Estimates, from a fitted model

Columns: ML-estimated linear thermal expansion coefficient [10⁻⁶/K]; ML-estimated ΔH_f [eV/atom]; ML-estimated atomic volume [Å³]; ML-estimated rigidity modulus [GPa]
HoGd: 10.9, -0.09, 32, 24
Pd13Y: 11.9, -0.21, 15.5, 50
MoIrO4 (I41/a): 5.0, -1.44, 10.9, 90
Al2.01SiO4.43F1.72H0.28: 7.4, -3.43, 9.4, 110
ScEu2B3O9: 6.4, -3.26, 11.0, 64
VYTe4: 13.5, -0.81, 29, 17
Mg0.96Li0.04: 25.8, -0.02, 23, 18
TiCa2O4: 12.5, -3.43, 12.3, 80
Hf3TiSe8: 14.0, -1.39, 24, 23
CeGeO4: 5.9, -2.84, 12.7, 64
Sr0.75Mg2.74Y0.01Sb2 (P-3m1): 16.7, -0.71, 29, 24
KHf2BiO6: 6.7, -2.87, 14.0, 76
Zr3GeC2: 7.5, -1.02, 15.0, 120
Mg11Sb10: 14.1, -0.37, 27, 22
SiH4: 32.7, 0.03, 13.8, 3.1
Sc0.23Yb1.77Si2O7 (C2/m): 4.6, -3.49, 12.4, 67
NdNi0.36Pt0.36Bi2.14: 14.1, -0.72, 26, 29
NiSb3: 11.8, -0.17, 23, 40
Cu0.9Ni0.1: 15.6, -0.01, 11.7, 54
Zn2Re2O7: 5.9, -1.66, 10.9, 80
Ta5TbLa2O17: 7.6, -3.40, 13.0, 80
Hg0.58Mn0.42: 25.6, 0.00, 19.1, 26
KNa2TlFeO4: 18.1, -1.53, 15.8, 23
Be2N3Ta: 6.4, -1.20, 9.0, 130